| Crystal | Method | Contact potential [eV] |
|---|---|---|
| fcc Th(110)/rhombohedral Ni3S2(10-11) | ML-r2SCAN+rVV10 | -1.46 |
| C2/m TaSb2(10-1) on P4/nmm ZrSiSe(001) | ML-r2SCAN+rVV10 | 0.03 |
| bcc Na(100)/CsCl-type SmRh(100), fit 3 | ML-r2SCAN+rVV10 | -1.64 |
| tetragonal TaO2(100)/B2 PrMg(110) | ML-r2SCAN+rVV10 | 1.18 |
| cubic TaC(100)/tetragonal Fe2B(001) | ML-r2SCAN+rVV10 | -1.73 |
| TaN(11-20) [P-6m2]/tetragonal CuAl2(110), fit 3 | ML-r2SCAN+rVV10 | 0.12 |
| CsCl-type PrCd(111)/C15 NdPt2(111), fit 2 | ML-r2SCAN+rVV10 | -1.10 |
| rock-salt ThSe(100)/TiSi2(010) [Fddd] | ML-r2SCAN+rVV10 | -1.88 |
| L12 ThRh3(100)/fcc Al(100) | ML-r2SCAN+rVV10 | 0.53 |
| hexagonal Hf5Ge3(0001)/orthorhombic Fe3C(010) | ML-r2SCAN+rVV10 | -0.91 |
| trigonal TiTe2(0001)/hexagonal MoN(11-20) | ML-r2SCAN+rVV10 | 1.00 |
| monoclinic Hf2Te(001)/hexagonal Hf(0001) | ML-r2SCAN+rVV10 | -1.11 |